Approximate values: calculated results with some random noise added.

Q: What is the approximate r²SCAN minimum energy found with respect to the nearest pair for charge 0 and defect–defect distance 3.49 Å for magnesium replacing titanium adjacent to an oxygen vacancy defect in rutile (TiO2) (remark: sensitive to the host's soft mode)? A: about 0.4 eV.
Modelling PtTeSe on MoSTe (remark: unreliable, as it has next to no gap; this method failed a lab check: barrier for holes) with approximate r2SCAN+rVV10 with HSE06 band edges, one finds that the valence band offset of MoSTe with respect to PtTeSe is about 0.76 eV.
The association energy (neutral pair from neutral constituents, energy released on pairing) obtained with approximate HSE06 for Ca on Al's site next to a vacancy of O in α-Al2O3 (R-3c) is 4.51 eV.
For the E_mig within the (0 0 1) plane for diffusion of silicon-site boron via silicon vacancies in SiC (No. 186, 4H, charge state 0, unpaired electrons: 1), the approximate r²SCAN value is 6.52 eV.
Result for interstitial Br at the Si/Si0.75Ge0.25(001) interface (0.83×10¹⁴ atoms/cm²) (remark: the alloy is an ordered stand-in), approximate r²SCAN level, segregation energy from bulk Si: -0.07 eV.
